Neither calculated nor measured, every value below is a machine-learned model's estimate of what the named method would find. Some random noise has been added.

The entry for the Li_i-Bi_C complex in diamond (C) records the estimated HSE06 hybrid DFT complex binding energy for neutral defects (positive if bound) as 0.4 eV.
Going by estimated r2SCAN meta-GGA, the dopant segregation energy for an extra N atom between lattice sites at the interface that SiGe(100) forms with iridium oxide (remark: an idealized interface) should be about -1.6 eV.
Modelling the S_Si substitutional defect where gadolinium monosilicide meets SiGe(110) (remark: an idealized interface) with estimated r2SCAN meta-GGA, one finds that the segregation energy per atom (most stable interface position minus a position inside the semiconductor) is about -4.57 eV.
Using estimated HSE06 hybrid DFT, we find that the pairing energy (isolated neutral defects minus neutral pair, positive if bound) for the C_Mo substitutional defect next to an extra O atom on the monolayer in 1L-MoTe2 is 1.80 eV.
Turning to an Y-for-W substitution neighboring a Ca-for-W substitution in 2H-WS₂, the estimated HSE06 hybrid DFT binding energy Eb (neutral pair from neutral constituents, positive = bound) amounts to 0.7 eV.
If estimated r2SCAN meta-GGA is used for the Pt3Sn(111)/aluminum fluoride (01-12) boundary decorated with 4.2e14 atoms/cm² of N (remark: not checked against measurements), the resulting relaxed work of separation is about 0.3 J m⁻².
We consider an extra S atom on the monolayer and Cr occupying one W site on neighbouring sites in 1L-WSe2, for which the estimated HSE06 hybrid DFT binding energy (drop in energy from two distant neutral defects to one neutral pair) is 0.5 eV.
Checked the estimated r2SCAN meta-GGA segregation energy per dopant atom for a single vanadium interstitial at the SiGe(100) face beneath a layer of Rh2Ge (remark: an idealized interface) and got -2.1 eV.
Q: What is the estimated HSE06 hybrid DFT binding energy of the complex for neutral defects (isolated defects minus complex) for the Nb_i–Sb_As center in zinc-blende GaAs (F-43m)? A: 0.39 eV.
Turning to the rhodium(001)/lithium niobate (11-20) interface with Mg at a coverage of 2/3 ML (remark: this method failed a lab check: a work of adhesion's change between two substrates), the estimated r²SCAN+rVV10 work of separation after relaxation amounts to 1.7 J m⁻².
The estimated HSE06 hybrid DFT prediction for the stepwise interstitial binding energy of a cluster of one B substituted next to a vacancy in α-germanium with interstitial Zr attached (remark: all defects neutral) is 4.2 eV.
The value we adopt for the estimated r2SCAN meta-GGA segregation energy (negative when the best interface site is more stable than a site inside the semiconductor) of In on the Si sublattice at the interface between zirconium disilicide and silicon(110) (remark: an idealized interface) is -1.81 eV.
The estimated HSE06 hybrid DFT prediction for the complex binding energy (> 0 is attractive) for neutral pair from neutral constituents of a Ca–Se defect pair (CaTi–SeO) in rutile titanium dioxide (P4₂/mnm) is about 0.8 eV.
The value we adopt for the estimated r2SCAN meta-GGA minimum segregation energy (interface minus semiconductor interior, at the most favourable site) of substitutional Ga at the plane of contact between V3Ir and germanium(100) (remark: an idealized interface) is -0.9 eV.
Entry for interstitial N next to interstitial Zr in wurtzite AlN (P63mc): estimated HSE06 hybrid DFT binding energy (positive if they attract) (between neutral defects) = about 4.32 eV.
